Surrogate-model predictions for materials that may not exist:

1. amorphous Mo75Ta15Ba10 oxide: ML-r2SCAN+rVV10 (remark: a learned potential made the glass) formation energy relative to the pure elements -2.50 eV per atom